Q: What does ML-DFT (r2SCAN) give for cubic Zn4OTe3 (P-43m, no. 215)?
A: The predicted volume deformation potential of the band gap aV is -1.39 eV.

Q: What does ML-DFT (r2SCAN) give for tetragonal ZrAu2Li2 (I4/mmm, no. 139)?
A: The F_vib including zero-point energy at 1000 K is -404 meV atom⁻¹.

Task: estimate the ML-DFT (r2SCAN) result for La3Zn2Mg3 (Cmcm).
Answer: mean acoustic wave velocity 2.22 km s⁻¹

Q: What does ML-DFT (r2SCAN) give for orthorhombic Sn3Au3Ga2 (Cmcm, no. 63)?
A: The ratio of absorption cross-section to particle volume for a small sphere suspended in water at wavelengths of 700 to 1350 nm is 2.31 μm²/μm³.

Q: What does ML-DFT (r2SCAN) give for monoclinic La3Y3Hf14 (C2/m, no. 12)?
A: The elastic stiffness constant C66 is 39.9 GPa.

Q: What does ML-DFT (r2SCAN) give for cubic GaCu (Fm-3m, no. 225)?
A: The αs (opaque sample) is 19.0 %.

Q: What does ML-DFT (r2SCAN) give for triclinic CeY3Ga24AgAu3 (P1, no. 1)?
A: The magnetization is 0.015 T.

Q: What does ML-r2SCAN shifted to the HSE06 gap give for Li6Ti2O7 (P-1)?
A: The direct-transition absorption onset at α = 1 × 10⁴ cm⁻¹ is 4.98 eV.

Task: estimate the ML-r2SCAN shifted to the HSE06 gap result for orthorhombic Na2Li2Pa2PdS7 (Cmcm, no. 63).
Answer: direct-transition absorption onset at α = 10 × 10⁴ cm⁻¹ 2.33 eV

Q: What does ML-r2SCAN+rVV10 give for Ca3RuTe2 (I4/mmm)?
A: The N(EF) including spin-orbit coupling is 0.253 per eV per atom.

Task: estimate the ML-DFT (r2SCAN) result for RuZnBi (F-43m).
Answer: cohesive energy per atom 3.15 eV/atom

Q: What does ML-DFT (r2SCAN) give for cubic Ir3Sb (Fm-3m, no. 225)?
A: The imaginary part of the interband dielectric function at 2 eV is 39.0.

Q: What does ML-hybrid DFT (HSE06) give for cubic Mg2P2RuWO11 (Fd-3m, no. 227)?
A: The electronic polarisability is 21.0 Å³ per formula unit.

Task: estimate the ML-DFT (r2SCAN) result for Ti3VNi4 (P-1).
Answer: reflectance at the dip minimum 50.7 %

Task: estimate the ML-DFT (r2SCAN) result for a (10-12)-oriented trigonal LiMnAlF6 surface (P-31c, no. 163).
Answer: direction-averaged surface stress (tensile positive) 0.66 N/m

Q: What does ML-DFT (r2SCAN) give for tetragonal La2Cu4SnP3 (P-4m2, no. 115)?
A: The imaginary part of the interband dielectric function at 0.75 eV is 24.6.

Task: estimate the ML-r2SCAN+rVV10 result for orthorhombic Cs2SnTe4 (Pnma, no. 62).
Answer: hole effective mass along c 1.12 mₑ

Task: estimate the ML-r2SCAN and HSE06 result for hexagonal Tb3AlVS7 (P6_3, no. 173).
Answer: elastic stiffness constant C13 46 GPa

Task: estimate the ML-DFT (r2SCAN) result for monoclinic Mn(OH)2Br (P2_1/m, no. 11).
Answer: average volume per atom 12.9 Å³/atom

Q: What does ML-DFT (r2SCAN) give for trigonal Sr3Au4In2Ga2 (P-3m1, no. 164)?
A: The imaginary part of the interband dielectric function at 1.5 eV is 17.0.

Q: What does ML-DFT (r2SCAN) give for tetragonal LiZn2AsSe4 (I-42m, no. 121)?
A: The predicted direct gap Eg^dir is 1.55 eV.

Q: What does ML-hybrid DFT (HSE06) give for Ag5NbO4F2 (Amm2)?
A: The birefringence Δn is 0.069.

Q: What does ML-hybrid DFT (HSE06) give for rhombohedral TlTaBr3Cl3 (R3m, no. 160)?
A: The predicted smallest same-k valence-to-conduction gap with SOC is 2.86 eV.

Q: What does ML-r2SCAN+U give for orthorhombic MnScSb2O8 (Cmmm, no. 65)?
A: The ΔE to next CB (same spin) is 1.31 eV.

Task: estimate the ML-DFT (r2SCAN) result for monoclinic FeCu2Ge (P2_1/m, no. 11).
Answer: maximum on-site magnetic moment 2.65 μ_B

Q: What does ML-r2SCAN+rVV10 shifted to the HSE06 gap give for monoclinic Rb2SbBr5 (C2, no. 5)?
A: The predicted E_onset − Eg is 0.198 eV.

Task: estimate the ML-r2SCAN+rVV10 result for La4AsSe2S (Imma).
Answer: hyperbolic bandwidth 0.000 eV

Q: What does ML-r2SCAN+U give for Au4ZnF7 (P-1)?
A: The Debye temperature (ΘD) is 172 K.

Task: estimate the ML-DFT (r2SCAN) result for tetragonal BaNa2YAu (P4/mmm, no. 123).
Answer: R at λ = 633 nm 57.6 %

Task: estimate the ML-r2SCAN shifted to the HSE06 gap result for tetragonal Ba3Lu2O5Se (P4/mmm, no. 123).
Answer: ordinary refractive index at 589 nm 2.13

Q: What does ML-DFT (r2SCAN) give for tetragonal Ba2Cu3Ga4Al (P-4m2, no. 115)?
A: The lowest bare plasma energy over all polarisations is 3.25 eV.

Task: estimate the ML-r2SCAN+rVV10 result for Cr3Si2WO16 (P-1).
Answer: net magnetization 0.000 μB/atom